Estimated by a model fitted to DFT

Within ML-predicted r2SCAN+rVV10, a film of hexagonal Ti3Al(0001) on cubic Ca(110) is found to have a work of separation of 1.84 J/m². Within ML-predicted r2SCAN+rVV10, a film of hexagonal Zr(0001) on tetragonal NbIr(100) is found to have a work of separation of 5.53 J/m². a film of tetragonal Cu2HgGeS4(001) on cubic KZnF3(100) was studied in ML-predicted r2SCAN+rVV10, where its work of separation equals 0.54 J/m². P63/mmc Ta3AlC2(0001) on C2/m TaSb2(10-1) was studied in ML-predicted r2SCAN+rVV10, where its work of separation equals 2.46 J/m². Within ML-predicted r2SCAN+rVV10, a film of tetragonal K2PtCl4(201) on monoclinic Nb2O5(111) is found to have a work of separation of 0.41 J/m². a film of tetragonal Mo2N(001) on tetragonal CrO2(100) was studied in ML-predicted r2SCAN+rVV10, where its work of separation equals 2.81 J/m². Within ML-predicted r2SCAN+rVV10, a film of cubic Pt(111) on rhombohedral CaMgC2O6(10-11) (remark: this method failed a lab check: work of separation) is found to have a work of separation of 0.58 J/m². Within ML-predicted r2SCAN+rVV10, CuAu(101) on SrO(001) (rock salt structure) (remark: this method failed a lab check: a work of adhesion's change between two substrates) is found to have a work of separation of 0.9 J/m².